Machine-learning estimates for possibly hypothetical materials (not simulated directly)

RbNaY2O4 (P63/mmc), (10-12) face | ML-RPBE | adsorption energy of atomic nitrogen at the GGA-RPBE level: 1.64 eV
Cs2Eu3H40F9 (P212121) | ML-DFT (r2SCAN) | predicted E_g: 0.60 eV
Ce3CuGeS7 (P63), V_{S} | ML-DD-RSH-CAM (remark: further charges may be stable) | (0/−) defect level above the top of the valence band: 2.73 eV
Mg4ZnBi (P4/nbm) | ML-DFT (r2SCAN) | predicted E_g: 0.00 eV